According to an ML model of the study of a defect (r2SCAN+rVV10, against HSE06's band edges), interstitial H in PdSiSe3 (space group C2/m) (remark: further charges may be stable) has a mid-gap defect formation energy in the most favourable chemical-potential limit of 1.26 eV. According to ML-r2SCAN+rVV10 with HSE06 band edges, a cubic Co₂FeGa(110) contact on cubic MgO(100) (remark: this method failed a lab check) has an Ec − EF at the interface of 3.66 eV. According to ML-r2SCAN+rVV10, amorphous W93H7 at 2.424 g/cm³ (remark: a learned potential made the glass) has a formation energy per atom of 0.57 eV/atom. At the ML-r2SCAN with HSE06 band edges level, a Co_Al center in Al1 La3 O6 (space group No. 36) (defect formation energy minimized over growth conditions) (remark: further charges may be stable) shows a defect formation energy at mid-gap of -0.10 eV.